* ordered Mg$_{0.5}$Zn$_{0.5}$O [R$\bar{3}$m], Li-on-Zn substitution: ML-r²SCAN with HSE06 band edges (remark: further charges may be stable) transition level above valence band (0/-1) 0.6 eV
* strontium zirconate/lead metastannate heterostructure, pseudomorphic on SrTiO$_{3}$(001): an ML model of a dielectric-dependent hybrid with spin–orbit coupling (remark: this method failed a lab check) electron barrier from the first layer into the second -1.8 eV
* F$_{2}$V$_{3}$O$_{10}$ [Pmn2$_{1}$]: ML-r²SCAN+U (remark: without LO-TO splitting) top optical phonon 1290 cm⁻¹
* Rb2Mn(SeO4)2·2H2O [P-1]: ML-r²SCAN+U hole mass 21 m_e